A fitted model's guesses for materials that may not exist (not first-principles results):

[ML-r2SCAN] Pb3GeTe4 (Pm-3m): static permittivity = 204
[ML-r2SCAN with HSE06 band edges] wakefieldite (YVO4), interstitial Y, optimal growth conditions for forming the defect (remark: further charges may be stable): formation energy with Fermi level in mid gap = 0.95 eV
[ML-HSE06] Sr4CdO5 (R-3m): predicted band gap = 3.98 eV
[ML-r2SCAN with HSE06 band edges] LaBO3 (P2_1/m), Zr substituting for La (remark: further charges may be stable): transition level above valence band (0/-1) = 5.50 eV
[ML-HSE06] NaP3H2 (P2_1/c): predicted band gap = 2.77 eV
[ML-r2SCAN with HSE06 band edges] NbRh3 on GaAs(001) (remark: this method failed a lab check): electron barrier = 0.61 eV
[ML-r2SCAN] SrGe2O4 (P2_1/c): energy of formation = -2.16 eV/atom
[ML-r2SCAN] AgGeSiP3(310) (Cc): surface energy = 0.73 J/m2
[ML-HSE06] LaBi3Mn4O12 (Pm): predicted band gap = 0.64 eV
[ML-r2SCAN] K5Ba3Ru4Hf4O24 (P-43m), neutral O vacancy, O-rich: defect formation energy = 1.87 eV
[ML-r2SCAN with HSE06 band edges] scandium diboride/cadmium telluride (001) interface (remark: this method failed a lab check): electron barrier = 0.38 eV
[ML-r2SCAN] Ti2ZnPdSb2 (R3m): bulk modulus = 105 GPa
[ML-r2SCAN+rVV10] non-crystalline Nb-H-C-N (23 at.% H, 22 at.% C and 10 at.% N, balance Nb, 2.369 g/cm3) (remark: a learned potential made the glass): Young's modulus = 218 GPa
[ML-r2SCAN+rVV10] ordered SnSbSe0.6S0.4 (Fmmm): shear modulus = 19.9 GPa
[ML-HSE06] Rb2Nb2HgRhF14 (P1): predicted band gap = 1.95 eV
[ML-r2SCAN] CaSc3(BO3)4 (R32) (remark: without LO-TO splitting): top optical phonon = 1264 cm-1